Crystal	Space group	Method	Predicted band gap [eV]
Na4MgWO6	P-1	ML-DD-RSH-CAM with spin-orbit coupling	6.71